compound; theory; remark; elastic modulus [GPa]
a-N0.54Si0.39O0.07 (1.844 g/cc); ML-r2SCAN+rVV10; a learned potential made the glass; 197
Co0.67P0.18W0.15 metallic glass; ML-r2SCAN meta-GGA; "a learned potential made the glass; the modulus is about 15% above a fully relaxed glass's"; 183
amorphous tantalum-oxygen (90 at.% Ta and 10 at.% O, 2.358 g/cc); ML-r2SCAN+rVV10; a learned potential made the glass; 168
amorphous As17Ge7Se76; ML-r2SCAN+rVV10; a learned potential made the glass; 13.2
a-Te0.4Ge0.37La0.14S0.09; ML-r2SCAN+rVV10; a learned potential made the glass; 31.8
amorphous Hf52In48 oxide; ML-r2SCAN+rVV10; a learned potential made the glass; 125
amorphous B59Hf19Al11Ni11 oxide; ML-r2SCAN+rVV10; a learned potential made the glass; 72
amorphous Hf77Y20Si3 oxide; ML-r2SCAN+rVV10; a learned potential made the glass; 141